# A fitted model's guesses for possibly hypothetical materials (not calculations)

| Compound | Space group | Theory | High-frequency dielectric constant ε_∞ |
|---|---|---|---|
| monoclinic yttrium chromium selenide YCr2Se4 | C2/c | ML-HSE06 | 10 |